This document contains no calculations or measurements, only machine-learned estimates of what each named method would give. Some random noise has been added.

Density functional theory with ML-predicted r2SCAN puts the relaxed work of adhesion for the Pb(111)/Al-terminated Ti2AlC(0001) junction incorporating 1.2e15 atoms/cm² of S (remark: not checked against measurements) at 0.44 J/m^2.
Within the ML-predicted r2SCAN+rVV10 approximation, the work of separation (relaxed separated slabs minus the joined interface, per unit area, with the impurity on its preferred side) for LiNbO3(11-20) coated with Pt(111), with 3.7 C atoms per square nanometre at the boundary (remark: this method failed a lab check: a work of adhesion's change between two substrates) takes the value 1.1 J/m^2.
Next is the interface between Ba(110) and TaN-terminated Ta2N(10-11) containing 6.3 C atoms per square nanometre (remark: not checked against measurements), where ML-predicted r2SCAN puts the separation energy per unit area (after relaxation, impurity kept on the side that minimizes the energy) at about 1.6 J/m^2.
ML-predicted r2SCAN predicts the relaxed film-substrate work of separation for the W(110)/NbC(110) boundary decorated with 11.8 F atoms per square nanometre (remark: not checked against measurements) to be 1.22 J/m^2.
The table lists the ML-predicted r2SCAN+rVV10 work of separation (relaxed separated slabs minus the joined interface, per unit area, with the impurity on its preferred side) for Cr(110) on Si2N2O(110) with Cl at 13.2 atoms per nm² between them (remark: this method failed its lab check) as about 0.5 J/m^2.
The short answer is that the ML-predicted r2SCAN relaxed work of separation (impurity left on the energetically preferred surface) for Cu3Au(111) on Co-terminated CoSi(111) with 6.0e14 atoms/cm² of Ti trapped beneath the film (remark: not checked against measurements) is 2.6 J/m^2.
[ML-predicted r2SCAN] The relaxed separation work (lower of the values for leaving the impurity on the film or on the substrate) for Ru(0001) on PdCoO2(01-12) with Cr at a coverage of 0.42 ML between them (remark: not checked against measurements) is about 2.8 J/m^2.
For the relaxed work of separation (impurity left on the energetically preferred surface) for Sn(100) on W-terminated WC(0001) with 13.7 atoms/nm² of C trapped beneath the film (remark: this method has passed no lab check, and failed one on pairs that react), the ML-predicted r2SCAN+rVV10 value is about 1.4 J/m^2.
ML-predicted r2SCAN predicts the relaxed interfacial work of separation for the TiAl(101)/AlF3(01-12) interface after the addition of F at a coverage of 0.55 ML (remark: not checked against measurements) to be about 0.61 J/m^2.
The ML-predicted r2SCAN+rVV10 data give the separation energy per unit area (after relaxation, impurity kept on the side that minimizes the energy) for the Ni(001)/rock salt-structured TaN(001) junction incorporating H at 0.88 monolayer coverage (remark: this method has passed no lab check, and failed one on pairs that react) as 2.0 J/m^2.
Our ML-predicted r2SCAN+rVV10 estimate of the relaxed film-substrate work of separation for Nb(110) on N-terminated Ta2N(-12-11) with 0.62 ML of H trapped beneath the film (remark: this method has passed no lab check, and failed one on pairs that react) is about 3.6 J/m^2.
